Q: What does ML-r²SCAN give for a (103)-oriented surface of Ta₆Ga₂C (I4/mmm)?
A: The surface energy is 2.4 J/m².

Q: What does ML-r²SCAN give for the (001) surface of SiO2 (P21212)?
A: The ionization energy is 8.1 eV.

Task: estimate the ML-r²SCAN result for the Tc impurity in Ni at T = 850 K.
Answer: free energy of segregation to grain boundaries -0.2 eV

Task: estimate the ML-r²SCAN result for amorphous Ga43Sn33In24 oxide (remark: a learned potential made the glass).
Answer: static dielectric constant 14

Q: What does ML-r²SCAN give for a (101)-oriented surface of La₂CrN₄ (Pnma)?
A: The surface energy is 1.0 J/m².

Task: estimate the ML-r²SCAN+rVV10 with HSE06 band edges result for a film of Co(0001) (P6₃/mmc) on MgV₂O₆(001) (C2/m) (remark: this method failed a lab check).
Answer: electron barrier 0.7 eV

Q: What does ML-HSE give for interstitial H in RuTe2 (Pa-3) (remark: further charges may be stable)?
A: The transition level above valence band (+1/0) is 0.8 eV.

Task: estimate the ML-r²SCAN result for Mg₃₁NbC₄₈ (Cm).
Answer: bulk modulus 121 GPa

Task: estimate the ML-r²SCAN result for VSn₂ deposited on AlSb(001).
Answer: interface energy 0.8 J/m²

Q: What does ML-r²SCAN+rVV10 give for GaP(100) (F4̄3m) grown on ZrO₂(110) (Fm3̄m), lattice match 2 (remark: this method failed a lab check)?
A: The work of separation is 1.3 J/m².

Task: estimate the ML-r²SCAN+rVV10 result for Fd-3m Bi2Ir2O7(111) on P63mc InN(11-20) (remark: this method failed a lab check).
Answer: work of separation 1.8 J/m²

Task: estimate the ML-r²SCAN result for NbNi₄B₂ (Pmmm).
Answer: shear modulus 118 GPa

Task: estimate the ML-r²SCAN result for Be₃Ga₂Si₆O₁₈ (C2).
Answer: formation energy -2.8 eV per atom

Task: estimate the ML-r²SCAN result for Cd₃AsI₃ (R3m).
Answer: formation energy -0.5 eV per atom

Task: estimate the ML-r²SCAN+rVV10 result for OsSe₂ in bilayer form (remark: this method failed a lab check).
Answer: work of separation 0.44 J/m²

Q: What does ML-HSE give for AgV₅Se₈ (Cm)?
A: The predicted band gap is 0.6 eV.

Task: estimate the ML-r²SCAN with HSE06 band edges result for Nb₃Te deposited on 3C-SiC(100) (remark: this method failed a lab check).
Answer: electron barrier 0.4 eV

Q: What does ML-HSE06+SOC give for the In₀.₅Ga₀.₅As₀.₈₇₅P₀.₁₂₅/In₀.₈₁₂₅Al₀.₁₈₇₅As₀.₂₅P₀.₇₅ heterojunction, strained to GaAs (001) (remark: this method failed a lab check)?
A: The electron barrier from the first layer into the second is 0.3 eV.

Q: What does ML-r²SCAN give for Fe₁₀H₆Ga (P3̄1m)?
A: The predicted band gap is 0.0 eV.

Task: estimate the ML-HSE06+SOC result for the Ga₀.₄₃₇₅In₀.₅₆₂₅As/In₀.₄₃₇₅Ga₀.₅₆₂₅As₀.₈₇₅P₀.₁₂₅ heterojunction, strained to In₀.₁₂₅Ga₀.₈₇₅As (001) (remark: this method failed a lab check).
Answer: hole barrier from the first layer into the second 0.1 eV

Task: estimate the ML-HSE result for Li2Ga2SnOsO8 (P4122).
Answer: predicted band gap 2.0 eV

Q: What does ML-r²SCAN+D3 give for a-Si₆Se₅₃S₄₁ (at.%) (remark: a learned potential made the glass)?
A: The predicted gap without tail states is 2.0 eV.

Task: estimate the ML-HSE result for amorphous As48Ca27Al25 oxide (remark: a learned potential made the glass).
Answer: predicted gap with tail states 4.8 eV

Task: estimate the ML-r²SCAN result for Pb₂SiO₄ (Fd3̄m).
Answer: static dielectric constant 24

Task: estimate the ML-rev-vdW-DF2 result for CuSb₂Se₅ (I4/mmm).
Answer: formation energy -0.1 eV per atom

Task: estimate the ML-r²SCAN+rVV10 on a learned potential's paths result for migration of the Ca vacancy in Ca₃N (P6₃/mcm) (path: the easiest).
Answer: migration barrier 0.6 eV

Task: estimate the ML-r²SCAN result for RuIr₃P₂ (I4₁md).
Answer: formation energy -0.5 eV per atom

Q: What does ML-r²SCAN+rVV10 give for P63/mmc TiSe(10-10) on Pnma Ca2GeO4(100) (remark: this method failed a lab check)?
A: The work of separation is 0.4 J/m².

Task: estimate the ML-r²SCAN result for Ba₄LiBSb₂O₁₀ (R3̄c).
Answer: bulk modulus 79 GPa

Task: estimate the ML-HSE result for the point defect Cd_{Ag} in Ag₄CdGe₂S₇ (Cc) (remark: further charges may be stable).
Answer: transition level above valence band (+1/0) 1.8 eV

Task: estimate the ML-r²SCAN+rVV10 result for a-(SiO₂)₀.₈₁₇(P₂O₅)₀.₁₂₄(B₂O₃)₀.₀₅₉ (remark: a learned potential made the glass).
Answer: density 2.3 g/cm³

Q: What does ML-r²SCAN and r²SCAN+rVV10 give for ordered GaAs₀.₂₅P₀.₇₅ (P4̄3m)?
A: The electronic permittivity is 10.